Output of a DFT surrogate for materials that may not exist.

According to ML-r²SCAN, BaSr₃CaZn (Cmc2₁, no. 36) has a reflectivity for light of wavelength 633 nm of 66.4 %.
At the ML-r2SCAN+rVV10 level, vanadium(IV) fluoride (C2/c, no. 15) shows an elastic stiffness C66 of 21.2 GPa.
According to ML-r²SCAN, Ti₄V₂TeC₃O₂ (I4/mmm, no. 139) has an ε″ (interband, 1 eV) of 28.6.
At the ML-r2SCAN+rVV10 level, rhombohedral ZnGeO₃ (0001) on cubic PbS (111) shows an interface dipole (ID) of 0.42 eV.
At the ML-r2SCAN+U level, Y₉Ti₄Co₃O₂₄ (P4̄, no. 81) shows a Debye temperature (ΘD) of 520 K.
At the ML-r²SCAN level, Sc₃Ni₈Sn (R3m, no. 160) shows a modulus of hydrostatic compression of 157 GPa.
At the ML-r²SCAN level, Ag₂TaPO₆ (R3̄, no. 148) shows a ρ_calc of 7.91 g/cm^3.
At the ML-r²SCAN level, ScIr4 (I4/mmm) shows an ε″ (interband, 0.5 eV) of 90.
According to ML-r²SCAN, K₂Ba₃TiP₂PdO₁₂ (I4/mmm, no. 139) has an energy of zero-point lattice vibrations of 68.2 meV atom⁻¹.
At the ML-r2SCAN+rVV10 level, Rb2GeTe2P2O2F16 (P1) shows a predicted direct-gap volume deformation potential aV of -0.20 eV.
At the ML-r2SCAN+rVV10 shifted to the HSE06 gap level, C₁₆H₁₄INO (P2₁, no. 4) shows a RI (long-wavelength limit) of 1.83.
According to ML-r²SCAN, LaMgInTe3 (Cmcm) has a polaron binding energy for holes of 28 meV.
According to ML-HSE06, Mg₃Co₂O₄Cl₂ (P4/mmm, no. 123) has an optical birefringence of 0.065.
According to ML-r²SCAN, Hf2AuGa2 (P4/mbm) has a plasmonic quality factor −ε1/ε2 at 633 nm of 0.00.
At the ML-r2SCAN with spin–orbit coupling level, FrTl2YF6 (R-3) shows a spin-splitting energy ΔE (CB) of 0.0 meV.
According to ML-r2SCAN+U, CaCu₃O₆(010) surface (C2/m, no. 12) has a predicted surface bandgap Eg of 0.34 eV.
According to ML-r²SCAN, Ca4Cr5O10 (Cmme) has a spacing between the uppermost valence band and the next one of like spin of 0.010 eV.
At the ML-r2SCAN+rVV10 level, Ba₈IrBi₄ (C2/m, no. 12) shows a ρ_calc of 6.01 g/cm^3.
At the ML-r2SCAN+U level, PrMnSnO₅ (C2/c, no. 15) (evaluated at temperature T = 300 K) shows a percentage contribution of four-phonon processes to the scattering of heat-carrying phonons of 7.5.
At the ML-HSE06 level, NiGaMnS₄ (P4₁22, no. 91) shows an electronic polarizability of 22.9 Å³ per formula unit.
According to ML-r²SCAN, ZnIn (P4/mmm, no. 123) has a real dielectric function ε1(633 nm) of -42.2.
According to ML-r2SCAN+rVV10, Tl2SnAs2O6 (P-3) has a cohesion energy calculated with SO coupling of 4.04 eV/atom.
At the ML-r²SCAN level, RhSbS₃ (Pnma, no. 62) shows a hole DOS effective mass of 1.20 m_e.
At the ML-r²SCAN level, Li4YSc3S8 (R-3m) shows a volume of 18.5 Å³/atom.